Surrogate-model predictions

compound	space group	system	functional	result
beta-Si3N4	-	Sc_Si-Sn_Si pair	surrogate HSE06	energy gain upon Sc_Si(-1) + Sn_Si(0) → Sc_Si–Sn_Si(-1) -0.12 eV
w-AlN	-	Si_Al substitutional defect immediately neighbouring the Be interstitial	ML-estimated HSE06	binding energy (positive if they attract) (Fermi level at the valence band's top) -1.16 eV
α-Al2O3	R-3c	nearest-neighbour configuration of an interstitial Cl atom and one Zn atom in place of a host Al atom	surrogate HSE06	binding energy (positive if they attract) (Zn_Al(+1) + Cl_i(+2) → Zn_Al–Cl_i(+3)) 0.18 eV
ZrSiO4	I41/amd	nearest-neighbour configuration of the Nb-on-Zr substitution and Cd substituting for Si	ML-HSE06	binding energy with the Fermi level at mid-gap 1.14 eV